Calculated results with some random noise added

{"compound": "monoclinic HfO2", "space_group": "P21/c", "system": "complex of a Si_Hf substitution and a Ta_Hf substitution", "method": "approximate HSE06", "remark": "some electrons of Si_Hf–Ta_Hf(-3) may be the host's own; some electrons of Si_Hf(-2) may be the host's own", "binding energy (positive if they attract) (Fermi level at the conduction band's bottom) [eV]": -0.65}
{"compound": "Si-I", "system": "Ga on Si's site next to Pt on Si's site", "method": "approximate HSE06", "pair binding energy (Ga_Si(-1) + Pt_Si(+1) → Ga_Si–Pt_Si(0)) [eV]": 0.56}